Estimates only: a machine-learned model predicted what each named method would give, and no value below is a calculation or measurement. Some random noise has been added.

Method: ML-HSE06; property: binding energy (cost of moving the two defects far apart, all species neutral); structure: a pair of adjacent defects in monolayer MoTe2 comprising Ti substituting for Te and Bi occupying one Mo site; value: 0.95 eV.
For reference, the ML-HSE06 binding energy (separated minus paired, all defects neutral) for one Li atom in an interstitial position as a nearest neighbour of Si on the O sublattice in wurtzite ZnO is 1.2 eV.
Next is a pair of adjacent defects in Cu2O comprising one Cl atom in place of a host O atom and Na occupying one Cu site, where ML-HSE06 puts the neutral-pair binding energy at 1.0 eV.
The short answer is that the ML-HSE06 neutral-pair binding energy for a pair of adjacent defects in zinc-blende GaSb comprising the Sn_Ga substitutional defect and a single Zn interstitial is 0.25 eV.
ML-HSE06 binding energy (energy released when two neutral defects form a neutral pair) for In substituting for Zn and Nb substituting for Zn on neighbouring sites in wurtzite ZnO: 0.0 eV.
The ML-HSE06 number for the pair stabilization energy (energy saved by combining two neutral defects into a neutral complex) of the Cl_S substitutional defect and an extra Ni atom between lattice sites side by side in bulk 2H-MoS2 is about 0.54 eV.
Based on ML-HSE06, the defect-pair binding energy (all species neutral, positive for attraction) for the Ba_Al substitutional defect in the first coordination shell of one Li atom in an interstitial position in rhombohedral LaAlO3 is estimated at 4.3 eV.
The table lists the ML-HSE06 association energy (energy released on pairing, with all species neutral) for the nearest-neighbour configuration of an interstitial Ti atom and La occupying one B site in cubic BN as 1.7 eV.
For an extra Ag atom between lattice sites and substitutional Mo on the In site in adjacent positions in the InP lattice, we find the ML-HSE06 binding energy (drop in energy from two distant neutral defects to one neutral pair) to be 0.51 eV.
The table lists the ML-HSE06 neutral complex binding energy for an extra Fe atom between lattice sites in the first coordination shell of Hf substituting for Y in bixbyite Y2O3 as 0.33 eV.
